Estimates from a network trained on simulations (not first-principles results):

ML-r2SCAN with HSE06 band edges gives V2Ga5/N-terminated diamond (111) (remark: this method failed a lab check) an Ec − EF at the interface of 1.01 eV.

ML-r²SCAN predicts that As6 Ge10 Li1 Pr4 Rb3 (Pmc21) (remark: without LO-TO splitting) has a highest optical phonon frequency at Γ of 312 cm^-1.

ML-HSE06 predicts that F on S's site in Sc2S3 (R-3c) (remark: further charges may be stable) has a (+/0) level relative to the valence band maximum of 2.55 eV.

ML-r2SCAN+rVV10 predicts that Bi1 Rh1 Y2 (I4/m) has an estimated bandgap of 0.00 eV.

ML-r2SCAN+rVV10 gives CuZn(110) on GeO2(0001) (quartz structure) (remark: this method failed a lab check) a work of separation of 0.34 J m-2.

ML-r²SCAN gives In1 N2 O1 Ta1 (Pna21) a compression modulus of 198 GPa.

ML-r²SCAN predicts that amorphous Al37Fe56Ta7 alloy (remark: a learned potential made the glass; the modulus is about 15% above a fully relaxed glass's) has a Young's modulus of 139 GPa.

ML-r²SCAN gives Y4RhIn2S (P2/m) a shear modulus of 30.8 GPa.

ML-r²SCAN gives the (001) surface of Al2Te3 (C2/m) an IP of 5.35 eV.

ML-r2SCAN+U gives CuMnGaO3 (P3m1) an estimated bandgap of 0.94 eV.

ML-r2SCAN with HSE06 band edges predicts that Y-site Zr (ZrY) in Ba1 O4 Y2 (Pnma) (in the growth that favours it most) (remark: further charges may be stable) has a ΔHf (EF = E_VBM + Eg/2) of -1.36 eV.

ML-r2SCAN+U+rVV10 predicts that Cs2 I5 V1 (Fmm2) has an effective mass of electrons of 13.8 mₑ.

ML-r²SCAN gives Zr6Rh5Ir (Immm) an estimated bandgap of 0.00 eV.

ML-r²SCAN gives Ga3 Os3 Si4 (Im-3m) a compression modulus of 186 GPa.

ML-r²SCAN gives Li in Al at 550 K a free energy of grain boundary segregation of -0.22 eV.

ML-HSE06 gives Se-site Pt (PtSe) in Mg4 S1 Se3 (Pmn21) (remark: further charges may be stable) a (0/−) level relative to the valence band maximum of 2.42 eV.

ML-r2SCAN with HSE06 band edges predicts that Ag-site Sc (ScAg) in Ag1 Ba1 O9 P3 (P212121) (in the growth that favours it most) (remark: further charges may be stable) has a ΔHf (EF = E_VBM + Eg/2) of 3.78 eV.

ML-r2SCAN with HSE06 band edges predicts that ScPt on ZnSe(001) (remark: this method failed a lab check) has an Ec − EF at the interface of 0.72 eV.

ML-r²SCAN gives Al1 Co1 Pt1 Zn1 (F-43m) a shear modulus of 75 GPa.

ML-r2SCAN+rVV10 predicts that Ba2 La1 Se3 (P-3m1) has a plasma energy of 2.75 eV.

ML-r2SCAN+rVV10 predicts that Mg6 S1 Se5 (P31m) has an effective mass of electrons of 0.242 mₑ.

ML-r²SCAN gives As5 Gd3 O12 (P4/nmm) (remark: without LO-TO splitting) a highest optical phonon frequency at Γ of 813 cm^-1.

ML-r²SCAN predicts that a neutral Fe vacancy (VFe) in Fe1 N1 (Pnma) (Fe-rich) has a ΔEf of 2.26 eV.

ML-r²SCAN gives the (001) surface of Ba3Ca9Tl4I4Br8 (P4/mmm) a specific surface energy of 0.08 J m-2.